Estimated by a model fitted to DFT

Task: estimate the ML-estimated r2SCAN+rVV10 result for NdTe(100) [Fm-3m]/Nd2O3(0001) [P-3m1] (remark: this method failed a lab check: work of separation).
Answer: work of separation 0.94 J/m²

Task: estimate the ML-estimated r2SCAN+rVV10 result for Fm-3m PtSn2(110) on P6/mmm ThIr5(0001).
Answer: work of separation 3.28 J/m²